Learned estimates of DFT results for possibly hypothetical materials (not calculations):

[ML-HSE06] MnRbO4 (space group Pnma): ε_∞ = 2.7
[ML-r2SCAN and r2SCAN+rVV10] GaTlSe2 (space group I4/mcm): ε_∞ = 9
[ML-r2SCAN] VTiTbN4 (space group Pnma): ε_elec from r2SCAN = 9
[ML-HSE06, on the structure from r2SCAN] Sn4La2O11 (space group R-3c): electronic contribution to the relative permittivity at the HSE06 level = 3.8
[ML-r2SCAN] Ga9LaN10 (space group P3m1): ε_∞ = 6.0
[ML-r2SCAN] Sc2MgGeN4 (space group Pmn21): ε_elec from r2SCAN = 5.5
[ML-r2SCAN] Gd3LaS2O12 (space group P21/m): ε_elec from r2SCAN = 3.6
[ML-r2SCAN] Li7Cd8AgSb4P4 (space group C2/c): ε_∞ = 13
[ML-r2SCAN] Ga2Al2GeO8 (space group C2/m): ε_∞ = 3.3
[ML-r2SCAN] Pr2Si3O9 (space group C2/m): ε_∞ = 3.3
[ML-HSE06] NiNa3F7 (space group C2/m): ε_∞ = 2.3
[ML-HSE06] HfMn2Sr3O9 (space group P-3m1): ε_∞ = 5.5